Read every value below as a machine-learned estimate of what the stated method would give, not as a calculation or measurement. Some random noise has been added.

The relaxed work of separation (impurity left on the energetically preferred surface) obtained with ML-estimated r2SCAN+rVV10 for the interface between Ga(010) and 4H-type SiC(11-20) containing N at a dose of 1.1e15 cm^-2 (remark: this method failed its lab check) is about 2.52 J/m².
The work of adhesion (energy per area to part the interface into relaxed surfaces, leaving the impurity where the energy is lower) that ML-estimated r2SCAN+rVV10 assigns to an interface holding B at 1/2 monolayer coverage between Pd(111) and C-ended WC(0001) (tungsten carbide structure) (remark: this method has passed no lab check, and failed one on pairs that react) is 2.3 J/m².
With exchange and correlation described by ML-estimated r2SCAN, the work of separation (relaxed separated slabs minus the joined interface, per unit area, with the impurity on its preferred side) for NiAl(110) deposited over C at an areal density of 9.8 nm^-2 on CrB-type TaB(111) (remark: not checked against measurements) is 2.12 J/m².
Here the relaxed separation work (lower of the values for leaving the impurity on the film or on the substrate) for a film of Pt(001) on BiOCl(001) (matlockite structure) with 11.9 atoms of P per square nanometre at the interface (remark: not checked against measurements) is given by ML-estimated r2SCAN as about 0.02 J/m2.
For Ni(001) in contact with bixbyite-type In2O3(110) across an interface containing 11.0 atoms/nm² of C (remark: this method failed a lab check: a work of adhesion's change between two substrates), the relaxed film-substrate work of separation at the ML-estimated r2SCAN+rVV10 level of theory is 1.5 J/m2.
At the ML-estimated r2SCAN level, the relaxed work of separation (cost per unit area of detaching the film, with the impurity on the more favourable face) for an overlayer of Na(110) on N-ended TaN(11-21) (ε-TaN structure) with a sheet density of 3.8e14 Cl atoms per cm² at the buried interface (remark: not checked against measurements) is 1.3 J/m2.
This section concerns Cu(111) in contact with B2O3(01-11) (trigonal boria structure) across an interface containing S at 10.2 atoms per nm² (remark: this method failed a lab check: a work of adhesion's change between two substrates), whose work of adhesion (energy per area to part the interface into relaxed surfaces, leaving the impurity where the energy is lower) in ML-estimated r2SCAN+rVV10 is about 0.5 J/m2.
ML-estimated r2SCAN predicts the relaxed separation energy per unit area for the interface between Pt(001) and LiNbO3(11-20) (lithium niobate structure) containing 13.5 atoms/nm² of Zr (remark: not checked against measurements) to be about 3.3 J/m².
Question: For a film of Cr(110) on Pd2Si(11-21) (Fe2P structure) with a sheet density of 7.5e14 C atoms per cm² at the interface (remark: not checked against measurements), what is the work of separation in ML-estimated r2SCAN? Answer: 2.22 J/m².
Result for Pd(001) in contact with B-ended CuAl2-type Mo2B(001) across an interface containing S at a coverage of 0.89 ML (remark: not checked against measurements), ML-estimated r2SCAN level, relaxed separation work: 1.59 J/m2.
We consider Sn(100) on β-gallia-type Al2O3(100) with Cl at an areal density of 8.2 nm^-2 between them (remark: not checked against measurements), for which the ML-estimated r2SCAN relaxed adhesion energy (work per area to split the interface, minimized over which surface keeps the impurity) is 0.2 J/m².
The ML-estimated r2SCAN prediction for the work of separation (relaxed separated slabs minus the joined interface, per unit area, with the impurity on its preferred side) of Nb(110) deposited over H impurities at 4.0e14 cm⁻² on TiAl-ended Ti3AlN(111) (antiperovskite structure) (remark: not checked against measurements) is 3.6 J/m².
Q: What is the ML-estimated r2SCAN relaxed work of adhesion for an interface holding 1.3e15 atoms/cm² of P between Au(111) and rutile-type IrO2(110) (remark: not checked against measurements)? A: 1.0 J/m2.
Going by ML-estimated r2SCAN+rVV10, the impurity-modified work of separation for Ag(111) on IrO2(100) (rutile structure) with S at 8.5 atoms per nm² trapped beneath the film (remark: this method has passed no lab check, and failed one on pairs that react) should be 0.97 J/m2.
What does ML-estimated r2SCAN give for the relaxed work of separation of the Rh(111)/TiSi(110) (FeB structure) stack with a sheet density of 1.3e15 H atoms per cm² between the layers (remark: not checked against measurements)? 2.7 J/m².
ML-estimated r2SCAN puts the relaxed separation energy per unit area for the interface between Mo(110) and HfO2(101) (tetragonal zirconia structure) containing a sheet density of 1.2e15 Ti atoms per cm² (remark: not checked against measurements) at 2.2 J/m2.
Entry for RuO2(110) (rutile structure) covered first with Al at a dose of 1.1e15 cm^-2 and then with Pd(001) (remark: not checked against measurements): ML-estimated r2SCAN relaxed film-substrate work of separation = about 3.56 J/m².
Q: What is the ML-estimated r2SCAN+rVV10 relaxed work of separation (cost per unit area of detaching the film, with the impurity on the more favourable face) for Sb(0001) bonded to V-ended cubic perovskite-type SrVO3(001) with N impurities at 2.9e14 cm⁻² in between (remark: this method has passed no lab check, and failed one on pairs that react)? A: 1.0 J/m2.
